Surrogate-model predictions

m-HfO<sub>2</sub>, interstitial copper atom paired with a substitutional potassium impurity at the hafnium site by surrogate HSE06 -> pairing energy (isolated defects minus complex) for K<sub>Hf</sub> (q = -1) + Cu<sub>i</sub> (q = +2) -> (K<sub>Hf</sub>-Cu<sub>i</sub>) (q = +1) 0.77 eV